Machine-learning estimates, not calculations

Pnma SrRuO3(010) on Pm-3m ScPt3(110) by ML-estimated r2SCAN+rVV10 → work of separation 2.92 J/m²
ScAl₃(110)/cubic ZrO₂(110) stack by ML-estimated r2SCAN+rVV10 (remark: this method failed a lab check: work of separation) → work of separation 1.62 J/m²
Fm-3m Au(100) on Fm-3m Pd(111) by ML-estimated r2SCAN+rVV10 → work of separation 3.04 J/m²
YPt₂(110)/VTc(111) stack by ML-estimated r2SCAN+rVV10 → work of separation 4.25 J/m²
Fm-3m VN(100) on Fm-3m Co2MnSi(111) by ML-estimated r2SCAN+rVV10 → work of separation 3.15 J/m²
CaAg(010)/La₂BiO₂(101) stack by ML-estimated r2SCAN+rVV10 → work of separation 1.45 J/m²
P42/mnm MoO2(101) on P42/mnm MnF2(101) by ML-estimated r2SCAN+rVV10 (remark: this method failed a lab check: work of separation) → work of separation 2.32 J/m²
Pm-3m HoRh(111) on P63/mmc Lu(10-11) by ML-estimated r2SCAN+rVV10 → work of separation 3.43 J/m²
SrNb₄O₆(001)/SrMg(111) stack by ML-estimated r2SCAN+rVV10 → work of separation 1.83 J/m²
ZrSi₂(001)/Rh₂O₃(010) stack by ML-estimated r2SCAN+rVV10 (remark: this method failed a lab check: work of separation) → work of separation 3.68 J/m²
Cmcm Pd3S(111) on P63/mmc Hf(0001) by ML-estimated r2SCAN+rVV10 → work of separation 4.44 J/m²
Pt(111)/TlCl(100) stack by ML-estimated r2SCAN+rVV10 (remark: this method failed a lab check: work of separation) → work of separation 0.82 J/m²
PtAl(100)/Nb₂Se(001) stack by ML-estimated r2SCAN+rVV10 → work of separation 1.57 J/m²
SiO₂(101) [I4̄2d]/Fe₂O₃(0001) stack by ML-estimated r2SCAN+rVV10 → work of separation 2.45 J/m²
UO₂F₂(0001)/AlNbO₄(001) stack by ML-estimated r2SCAN+rVV10 → work of separation 0.29 J/m²
PdSi(011)/LaPd₃(100) stack by ML-estimated r2SCAN+rVV10 → work of separation 3.49 J/m²
MnTiO₃(011̄2)/Cu₃NbS₄(110) stack by ML-estimated r2SCAN+rVV10 → work of separation 0.74 J/m²
BaSnO₃(100)/SrHfO₃(101) stack by ML-estimated r2SCAN+rVV10 → work of separation 3.1 J/m²
PdCu₃(110)/YRh₂(100) stack by ML-estimated r2SCAN+rVV10 → work of separation 3.32 J/m²
TiB₂(0001)/NdZn(111) stack by ML-estimated r2SCAN+rVV10 → work of separation 4.45 J/m²
Pm-3m BaMoO3(111) on P-3m1 ZrS2(0001) by ML-estimated r2SCAN+rVV10 (remark: this method failed a lab check: work of separation) → work of separation 1.95 J/m²
Nb₆C₅(021)/FePt(101) stack by ML-estimated r2SCAN+rVV10 → work of separation 2.86 J/m²
Ta₃B₂(110)/RhSi(111) stack by ML-estimated r2SCAN+rVV10 → work of separation 4.77 J/m²
Pt₃Sn(111) on a SiC(110) (zinc blende structure) substrate by ML-estimated r2SCAN+rVV10 (remark: this method failed its lab check) → work of separation 3.28 J/m²